ML-r2SCAN gives Cr₂Mg₂Mn₄N₃Sn₃Yb (Amm2) a R at λ = 450 nm of 47 %.